single-layer Sb2Te3 on a Zn(0001) electrode | ML-r2SCAN+rVV10 | work per unit area to rigidly separate the interface 0.49 J/m²
single-layer MoTe2 on a Ta2Se electrode | ML-r2SCAN+rVV10 | work per unit area to rigidly separate the interface 0.34 J/m²
single-layer WSe2 on a HfN(100) electrode | ML-r2SCAN+rVV10 | work per unit area to rigidly separate the interface 1.15 J/m²
monolayer TiS3 on VTe2 | ML-r2SCAN+rVV10 | work per unit area to rigidly separate the interface 0.31 J/m²
single-layer SnS on a Cu(110) electrode | ML-r2SCAN+rVV10 | work per unit area to rigidly separate the interface 1.42 J/m²
single-layer PtS2 on a Ti(10-11) electrode | ML-r2SCAN+rVV10 | work per unit area to rigidly separate the interface 6.59 J/m²
single-layer MoS2 on a Ni(100) electrode | ML-r2SCAN+rVV10 | work per unit area to rigidly separate the interface 1.78 J/m²
single-layer TiS3 on a 1T-TaSe2 electrode | ML-r2SCAN+rVV10 | work per unit area to rigidly separate the interface 0.30 J/m²
monolayer MoSe2 on HfSiS | ML-r2SCAN+rVV10 | work per unit area to rigidly separate the interface 0.30 J/m²
single-layer GaSe on a Cu3Au(111) electrode | ML-r2SCAN+rVV10 | work per unit area to rigidly separate the interface 0.56 J/m²
monolayer α-In2Se3 (octahedral In down) on TiC(100) | ML-r2SCAN+rVV10 | work per unit area to rigidly separate the interface 0.57 J/m²
single-layer SnS on a Zr(0001) electrode | ML-r2SCAN+rVV10 | work per unit area to rigidly separate the interface 4.71 J/m²